Machine-learning estimates, not calculations

With ML-predicted r2SCAN+rVV10, we obtain for Co2Al9 (101) on top of CoGe (001) an ideal work of separation (W_sep) of 3.89 J m-2.
With ML-predicted r2SCAN+rVV10, we obtain for HfGe2 (021) on top of Si (110) (remark: this method failed a lab check: work of separation) an ideal work of separation (W_sep) of 2.01 J m-2.
Calculations on α-W (110) on top of Ti3O (0001) with ML-predicted r2SCAN+rVV10 yield an ideal work of separation (W_sep) of 5.94 J m-2.
Calculations on LiZn (110) on top of V2GaC (0001) with ML-predicted r2SCAN+rVV10 yield an ideal work of separation (W_sep) of 3.33 J m-2.
Calculations on VNi3 (101) on top of Au (110) with ML-predicted r2SCAN+rVV10 yield an ideal work of separation (W_sep) of 4.24 J m-2.
Calculations on Pd7Se2 (001) on top of SrSnO3 (001) with ML-predicted r2SCAN+rVV10 (remark: this method failed a lab check: work of separation) yield an ideal work of separation (W_sep) of 1.3 J m-2.
With ML-predicted r2SCAN+rVV10, we obtain for Fm-3m Rh(110) on Pbcn W2C(010) an ideal work of separation (W_sep) of 5.16 J m-2.
Calculations on GdTaO4 (010) on top of ThCu2P2 (0001) with ML-predicted r2SCAN+rVV10 yield an ideal work of separation (W_sep) of 0.72 J m-2.
Calculations on PdSi (011) on top of Ag (100) with ML-predicted r2SCAN+rVV10 yield an ideal work of separation (W_sep) of 2.08 J m-2.
Calculations on NbAu2 (10-11) on top of TbZn (110) with ML-predicted r2SCAN+rVV10 yield an ideal work of separation (W_sep) of 3.04 J m-2.
With ML-predicted r2SCAN+rVV10, we obtain for Fe (110) in contact with ZrC (001) (remark: this method has passed no lab check, and failed one on pairs that react) a separation work of 3.16 J m-2.
With ML-predicted r2SCAN+rVV10, we obtain for I4/mmm NbGa3(101) on P63/mmc Co(0001) an ideal work of separation (W_sep) of 3.37 J m-2.
Calculations on PtGe2 (110) on top of VTc (110) with ML-predicted r2SCAN+rVV10 yield an ideal work of separation (W_sep) of 3.31 J m-2.
With ML-predicted r2SCAN+rVV10, we obtain for I4/mmm VNi3(101) on F-43m VFeSb(100) (remark: this method failed a lab check: work of separation) an ideal work of separation (W_sep) of 4.11 J m-2.
With ML-predicted r2SCAN+rVV10, we obtain for P-3m1 La2O3(0001) on P4/mmm K2PdCl4(100) an ideal work of separation (W_sep) of 0.36 J m-2.
With ML-predicted r2SCAN+rVV10, we obtain for ZrAl3 (101) on top of SrS2 (112) (remark: this method failed a lab check: work of separation) an ideal work of separation (W_sep) of 1.77 J m-2.
Calculations on BaAg2 (121) on top of HfB2 (10-11) with ML-predicted r2SCAN+rVV10 yield an ideal work of separation (W_sep) of 2 J m-2.
Calculations on rhombohedral CuAlO2 (01-12) on top of K2PtS2 (011) with ML-predicted r2SCAN+rVV10 yield an ideal work of separation (W_sep) of 0.73 J m-2.
Calculations on Fe3Si (111) on top of Cd (0001) with ML-predicted r2SCAN+rVV10 yield an ideal work of separation (W_sep) of 1.98 J m-2.
With ML-predicted r2SCAN+rVV10, we obtain for V3B2 (100) on top of Zr2Si (211) an ideal work of separation (W_sep) of 4.19 J m-2.
Calculations on Na (110) in contact with CeO2 (110) with ML-predicted r2SCAN+rVV10 (remark: this method failed a lab check: a work of adhesion's change between two substrates) yield a separation work of 1.2 J m-2.
Calculations on Pt2Si (100) on top of TaN (10-11) (P-6m2) with ML-predicted r2SCAN+rVV10 yield an ideal work of separation (W_sep) of 4.07 J m-2.
With ML-predicted r2SCAN+rVV10, we obtain for SrCN2 (01-12) on top of AlGaAs2 (001) [zincblende (100)] an ideal work of separation (W_sep) of 0.79 J m-2.
Calculations on Pd7Se4 (110) on top of Cu2MgSiSe4 (110) with ML-predicted r2SCAN+rVV10 (remark: this method failed a lab check: work of separation) yield an ideal work of separation (W_sep) of 0.97 J m-2.
Calculations on Au (111) in contact with Ta-terminated Ta2AlC (0001) with ML-predicted r2SCAN+rVV10 (remark: this method has passed no lab check, and failed one on pairs that react) yield a separation work of 3.98 J m-2.
With ML-predicted r2SCAN+rVV10, we obtain for Ba(110) on HfO2(111) (baddeleyite structure) (remark: this method failed a lab check: a work of adhesion's change between two substrates) a separation work of 0.89 J m-2.
With ML-predicted r2SCAN+rVV10, we obtain for V8N (110) on top of FeRh (100) an ideal work of separation (W_sep) of 4.92 J m-2.
With ML-predicted r2SCAN+rVV10, we obtain for Co2AlSi2 (11-20) on top of NbIr (101) an ideal work of separation (W_sep) of 4.08 J m-2.
Calculations on I4/mcm Fe2B(101) on P63/mmc Lu(10-10) with ML-predicted r2SCAN+rVV10 yield an ideal work of separation (W_sep) of 3.79 J m-2.
Calculations on Ga (010) in contact with NbC (110) with ML-predicted r2SCAN+rVV10 (remark: this method has passed no lab check, and failed one on pairs that react) yield a separation work of 2.8 J m-2.
With ML-predicted r2SCAN+rVV10, we obtain for Cr3C (001) on top of YGe (001) an ideal work of separation (W_sep) of 3.35 J m-2.
With ML-predicted r2SCAN+rVV10, we obtain for TiSi2 (010) (Cmcm) on top of RuAl2 (111) (remark: this method failed a lab check: work of separation) an ideal work of separation (W_sep) of 2.75 J m-2.